compound & functional & remark & formation energy [eV/atom] \\
\hline
amorphous Ta$_{0.67}$Ti$_{0.24}$Hf$_{0.09}$O$_{2.335}$ & ML-r²SCAN+rVV10 & a learned potential made the glass & -3.14 \\